Surrogate-model predictions

estimated HSE06 gives a Sr dopant on a Hf site paired with a vanadium interstitial in monoclinic HfO2 (#14) (remark: shallow levels aren't counted) a transition level above valence band (+3/+1) of 0.46 eV.